Estimates, from a fitted model

Columns: ML-estimated Young's modulus [GPa]; ML-estimated thermal conductivity κ [W/(cm K)]; ML-estimated volume per atom [Å³]; ML-estimated shear modulus [gigapascals]; ML-estimated formation enthalpy [eV/atom]
Ti₀.₈₄Ga₀.₁₆ 137 0.080 16.8 52 -0.20
CoSO₃ 97 0.030 11.8 38.6 -1.35
Nb₀.₇Ti₀.₃C₀.₉₆₄ 497 0.42 10.8 209 -0.83
Ba₀.₉₂Sb₉.₆₇Ni₄Sn₂.₃₃ 105 0.12 24 41.5 -0.31
Nd2Os12P7 288 0.11 14.8 113 -0.45
MnNi₀.₉V₀.₁Ge 159 0.058 13.3 61 -0.31
Sn2Pd3 112 0.16 17.5 38.4 -0.63
Ru₄N₀.₉Y₀.₁ 289 0.16 12.8 109 0.04
Sn₅In₆ 42.7 0.20 28 15.3 -0.03
Mg2OF2 199 0.18 10.1 80 -3.58
Ti₀.₂₉V₀.₇₁ 91 0.14 15.0 35.3 -0.02
Mn0.288Cl0.072Ta0.43Nb0.21C 341 0.13 11.0 140 -0.48
Zr₀.₀₅Ta₀.₉₅C₀.₉₉ 509 0.44 11.1 219 -0.75
Sc₀.₃₄Ir₀.₆₆C (Fm3̄m, No. 225) 227 0.18 11.6 90 -0.20
Ta₀.₅₄Fe₀.₀₇₅Ni₀.₂₂₅Al₀.₁₆ 244 0.073 15.3 91 -0.30
MnYbO 144 0.035 14.6 60 -2.12
Fe2S0.03O2.97 210 0.10 10.1 76 -1.70
Mn₀.₅Ag₀.₅ 95 0.47 16.6 35.9 0.02
Fe₂N₀.₆₅₁₄O₀.₀₀₆₆C₀.₂₆₂ 199 0.059 9.8 75 -0.04
Ti0.87W0.13C 486 0.30 10.4 203 -0.89
WZrGdC₃ 318 0.13 13.2 135 -0.57
Nd₀.₈Tb₀.₂Co₁.₇₁As₂ 147 0.09 17.0 58 -0.82
Mn6Pt16Si7 177 0.09 14.6 66 -0.65
AlFeRh2 211 0.46 13.4 81 -0.65